Q: What does ML-DFT (r2SCAN) give for Zn4SeO5 (space group C2/c, #15)?
A: The shear wave velocity is 2.33 km s⁻¹.

Task: estimate the ML-r2SCAN+rVV10 and r2SCAN result for Mg3HgS4 (space group P-43m, #215).
Answer: highest electromechanical coupling constant K² (thickness mode) 2.24 %

Q: What does ML-r2SCAN+rVV10 give for a pyrite-type PdAs2(100)/orthorhombic BaZnF4(110) junction?
A: The minimum distance across the interface d_min is 2.21 Å.

Task: estimate the ML-DFT (r2SCAN) result for BaCoCuSi (space group R3m).
Answer: intensity reflection coefficient at 450 nm 41.9 %